Estimates, from a fitted model

RbBeSb (space group P4/nmm) has an ML-estimated bulk modulus K of 26.0 GPa.

yeah iron(III) selenide has an ML-estimated bulk modulus of 43 GPa

The ML-estimated incompressibility of lutetium monoxide is 212 GPa.

In what follows, the ML-estimated bulk modulus of Mg2SiH2O5 is taken as 69 GPa.